Neural-network predictions for materials that may not exist (not simulated directly)

ML-r²SCAN run on amorphous Si-Al-Y-O-N (cation ratio Si:Al:Y = 50:32:18, N/(N+O) = 0.24) (remark: a learned potential made the glass) finished: estimated E_gap (incl. tail states) = 3.64 eV
ML-r²SCAN run on amorphous TaGeZrScOx (Ta:Ge:Zr:Sc = 45:30:15:10) (remark: a learned potential made the glass) finished: estimated E_gap (incl. tail states) = 3.78 eV
ML-r²SCAN with HSE06 band edges run on Sr2TaN3 (space group C2/c), interstitial Ta (remark: further charges may be stable) finished: trap level Et − Ev (0/+) = 2.38 eV
an ML model of a learned potential run on amorphous SiLaTaOx (Si:La:Ta = 51:36:13) finished: mass per unit volume = 4.62 g cm⁻³
ML-r²SCAN with HSE06 band edges run on tetragonal AgCd2GaS4 (space group I-42m, #121), Ce incorporated on the Ga sublattice (remark: further charges may be stable) finished: trap level Et − Ev (0/+) = 1.17 eV
ML-r²SCAN run on hexagonal RaReH9 (space group P63/mmc, #194), at 300 K finished: kL (no isotope scattering) = 2.53 W m-1 K-1
ML-r²SCAN run on interface between Sm and ZnO(000-1) finished: interfacial energy γ = -7.10 J m⁻²
ML-r²SCAN run on AuGaSn (space group P4/nmm), (102) surface finished: γ_surf = 0.54 J m⁻²
ML-r²SCAN+rVV10 with HSE06 band edges run on SnSe(010) [Cmcm]/LaSF(001) finished: band offset VBM(SnSe) − VBM(LaSF) = 2.30 eV
ML-r²SCAN run on rhombohedral AgV2Te2S4 (space group R-3m, #166) finished: shear modulus = 14.0 GPa
ML-r²SCAN+rVV10 with HSE06 band edges run on cubic lead sulfide (PbS) (space group Fm-3m, #225), Ce incorporated on the Pb sublattice (remark: further charges may be stable) finished: trap level Et − Ev (0/+) = 0.61 eV
ML-r²SCAN run on NbCu4 (space group Pmma), (031) surface finished: E_vac − EF = 4.58 eV
ML-r²SCAN run on HfSSi (space group Amm2), neutral Hf vacancy, Hf-rich finished: defect formation enthalpy ΔHf = 3.48 eV
ML-r²SCAN+rVV10 with HSE06 band edges run on Pt(111) contact on InF3(0001) (remark: this method failed a lab check) finished: barrier height ΦBn = 2.02 eV
ML-r²SCAN run on tetragonal YPd4Si2 (space group P42/mnm, #136) finished: shear modulus = 52 GPa
ML-r²SCAN+rVV10 run on CaCN2(01-12) on an AlGaN2(010) [wurtzite (10-10)] substrate (remark: this method failed a lab check) finished: ideal work of separation (W_sep) = 1.07 J m⁻²
ML-r²SCAN run on rhombohedral SiIr3Pt5Rh3 (space group R-3, #148) finished: ΔHf = -0.12 eV per atom
ML-r²SCAN+rVV10 with HSE06 band edges run on LaMg(100) contact on CoAsS(010) (remark: this method failed a lab check) finished: barrier height ΦBn = 0.78 eV
ML-r²SCAN run on Y3Ir electrode on Al2O3, interfacial oxygen 7 nm⁻² (remark: a learned potential made the glass) finished: rigid work of separation = 2.87 J m⁻²
ML-r²SCAN run on tetragonal tin (Sn) (space group I41/amd, #141), dilute Zr solute finished: solution energy relative to the elemental solute = 0.24 eV
ML-r²SCAN+U run on AcMgThOsO7 (space group Imm2) finished: estimated band-gap energy = 1.41 eV
ML-r²SCAN run on Mn8Be4As7N (space group P42/nmc), neutral As vacancy, As-rich finished: defect formation enthalpy ΔHf = 2.58 eV
ML-r²SCAN run on MoGa6 (space group C2) finished: estimated band-gap energy = 0.00 eV
ML-HSE run on rhombohedral Li4Ta3NbO12 (space group R3, #146), W incorporated on the Ta sublattice (remark: further charges may be stable) finished: trap level Et − Ev (0/+) = 4.17 eV